Surrogate-model predictions

Calculations on MoB (001) [I41/amd] deposited on Ga (100) [Cmce] with surrogate r2SCAN+rVV10 yield a work of separation per unit area of 2.55 J/m^2.
Calculations on Zr3Te (110) [I-4] deposited on SrNbO3 (100) [Pnma] with surrogate r2SCAN+rVV10 yield a work of separation per unit area of 2.53 J/m^2.